These calculated values have been blurred a little, so none is exact.

[approximate r2SCAN+rVV10 with HSE06 band edges] The valence offset (film less substrate) for LaCuO2(01-12) (R-3m) covered by BaNb2O6(001) (C2221) is -1.4 eV.
Method: approximate r2SCAN+rVV10 with HSE06 band edges; property: valence offset (film less substrate); structure: I-42m Cu2CdSnS4(001) on Fm-3m LaN(100); value: -0.7 eV.
The predicted valence offset (film less substrate) for P63/mmc WS2(0001) on Pnna BiTaO4(010), using approximate r2SCAN+rVV10 with HSE06 band edges, is 0.4 eV.
The approximate r2SCAN+rVV10 with HSE06 band edges prediction for the valence offset (film less substrate) of HfO2(110) (Fm-3m) covered by GaAs(110) (F-43m) is 3.1 eV.
